Estimates, from a fitted model

For each compound: ML-estimated fusion temperature [kelvin]; ML-estimated Young's modulus [gigapascals]; ML-estimated hardness [GPa]; ML-estimated volume per atom V₀ [Å³]; ML-estimated bulk modulus B [GPa]
Cs5SNF8 = 670 19 0.94 23.5 18.8
IrF4 = 590 43 3.81 12.98 31.6
Cs3As2F9 = 600 17 0.89 21.1 12.1
GaY2 = 1500 80 2.92 26.3 60
Li13Ge5 = 1000 64 2.90 15.55 33.5
SnCdAg2Te4 = 920 37 1.21 32.6 38.5
SnNi7Nd = 1500 160 5.5 13.94 145
Al0.49Ga0.51As = 1500 110 6.2 22.6 75
BaP8O15 = 790 42 5.1 14.81 25.8
WSe = 1700 73 3.27 19.70 51
YbYMnTe4 = 1400 47 1.83 31.7 40.7
Al13Pd4 = 1200 150 6.5 15.91 114
Co2MgPr2 = 950 54 2.88 22.2 53
CaBeCl4 = 760 27 1.05 24.6 23.8
Ru2Tm = 2100 140 5.5 17.22 185
TeH6 = 190 10 0.90 14.39 5.4